Surrogate-model predictions

Crystal	Theory	Remark	W_sep [J m-2]
Fm-3m ScSe(100) on P6/mmm LaZn5(0001)	ML-r2SCAN+rVV10	-	1.36
P63/mmc Ru(10-10) on Im-3m Mo(110)	ML-r2SCAN+rVV10	-	5.78
ScPt(110)/CsICl2(10-11) junction	ML-r2SCAN+rVV10	this method failed a lab check: work of separation	2.13
Zr2Si(001)/PrH2(111) junction	ML-r2SCAN+rVV10	-	2.07
TbMg(100)/YN(100) junction	ML-r2SCAN+rVV10	this method failed a lab check: work of separation	1.72
Nb(110)–Y2SiO5(−111) interface	ML-r2SCAN+rVV10	this method failed a lab check: a work of adhesion's change between two substrates	1.5
Sr(001) on CoO-ended PtCoO2(01−11) (delafossite structure)	ML-r2SCAN+rVV10	this method has passed no lab check, and failed one on pairs that react	2.49
TiO2(110) [P4_2/mnm]/YF3(010) junction	ML-r2SCAN+rVV10	-	0.85
Ir3Si(101)/In(110) junction	ML-r2SCAN+rVV10	-	2.77
TmTl(111)/CoSi(111) junction	ML-r2SCAN+rVV10	-	3.07
Al(111)–KCl(001) interface	ML-r2SCAN+rVV10	this method failed a lab check: a work of adhesion's change between two substrates	0.28
YCo5(0001)/Rh(100) junction	ML-r2SCAN+rVV10	-	4.47